The (210) surface of CaLaMnWO6 [Pc] (from the bulk band edges) was studied in ML-r2SCAN+U, where its ionisation energy equals 4.15 eV.
Within ML-HSE, the (10-1) surface of Sr2SnSe4 [P21/m] (from the bulk band edges) is found to have an ionisation energy of 4.72 eV.
The (10-1) surface of AgVP2S6 [P2/c] (from the bulk band edges) was studied in ML-HSE, where its ionisation energy equals 6.46 eV.
a sodium rhodanide(103) slab [P2$_{1}$/m] (from the bulk band edges) was studied in ML-HSE, where its ionisation energy equals 6.49 eV.
Within ML-HSE, the (101) surface of Bi5H4O7F5 [Pnma] (from the bulk band edges) is found to have an ionisation energy of 6.73 eV.
Within ML-HSE, a KSr$_{4}$P$_{2}$I$_{3}$(121) slab [Immm] (from the bulk band edges) is found to have an ionisation energy of 3.89 eV.
The (100) surface of Pd2OF2 [C2/m] (from the bulk band edges) was studied in ML-HSE, where its ionisation energy equals 7.22 eV.
Within ML-HSE, an AgLaF$_{4}$(101) slab [P4/mmm] (from the bulk band edges) is found to have an ionisation energy of 7.44 eV.
Within ML-r²SCAN, a ScSe$_{2}$(100) slab [P2$_{1}$/c] (from the bulk band edges) is found to have an ionisation energy of 5.53 eV.
Within ML-HSE, a PbCr$_{2}$TeO$_{8}$(010) slab [P$\bar{1}$] (from the bulk band edges) is found to have an ionisation energy of 6.78 eV.
Within ML-HSE, a LiGaSnF$_{6}$(10$\bar{1}$0) slab [P312] (from the bulk band edges) is found to have an ionisation energy of 7.15 eV.
The (01-1) surface of Fe2SBr2 [P-1] (from the bulk band edges) was studied in ML-r2SCAN+rVV10, where its ionisation energy equals 5.50 eV.
Within ML-HSE, a GeBi$_{4}$Se$_{8}$(100) slab [F$\bar{4}$3m] (from the bulk band edges) is found to have an ionisation energy of 5.45 eV.
Within ML-r²SCAN, an YGa$_{3}$O$_{6}$(010) slab [P2$_{1}$/c] (from the bulk band edges) is found to have an ionisation energy of 7.52 eV.
a lutetium pyrogermanate(110) slab [C2/m] (from the bulk band edges) was studied in ML-HSE, where its ionisation energy equals 8.43 eV.
a gallium(III) oxide(110) slab [Pna2$_{1}$] (from the bulk band edges) was studied in ML-HSE, where its ionisation energy equals 8.72 eV.
a VSbTe(10$\bar{2}$) slab [P2$_{1}$/c] (from the bulk band edges) was studied in ML-r²SCAN, where its ionisation energy equals 4.76 eV.
a monoclinic double perovskite strontium yttrium niobate(011) slab (from the bulk band edges) was studied in ML-HSE, where its ionisation energy equals 5.32 eV.
Within ML-r²SCAN, an ordered Ba$_{2.25}$Sr$_{0.75}$MoO$_{6}$(11$\bar{1}$) slab [P1] (from the bulk band edges) is found to have an ionisation energy of 4.47 eV.
Within ML-r2SCAN+rVV10, an ordered MgTe$_{0.25}$Se$_{0.75}$(10$\bar{1}$0) slab [P3m1] (from the bulk band edges) is found to have an ionisation energy of 5.71 eV.
The (11-20) surface of NHgO2 [P63/mmc] (from the bulk band edges) was studied in ML-HSE, where its ionisation energy equals 6.44 eV.
Within ML-r2SCAN+U, a Pd$_{2}$Al$_{2}$O$_{7}$(20$\bar{1}$) slab [C2/m] (from the bulk band edges) is found to have an ionisation energy of 7.95 eV.
The (011) surface of Cs2Ba2PuO6 [C2/m] (from the bulk band edges) was studied in ML-HSE, where its ionisation energy equals 3.58 eV.
Within ML-HSE, a sulphur(10$\bar{1}$0) slab [P3$_{1}$21] (from the bulk band edges) is found to have an ionisation energy of 6.11 eV.